Learned estimates of DFT results for real and hypothetical materials (not calculations).

MgAl2SiN4 (I-42m), Ga on Mg's site
functional: ML-r²SCAN with HSE06 band edges
remark: further charges may be stable
transition level ε(0/1-) measured from the VBM: 4.57 eV

LaZnPO (P4/nmm), Li on Zn's site
functional: ML-HSE06
remark: further charges may be stable
transition level ε(0/1-) measured from the VBM: 0.00 eV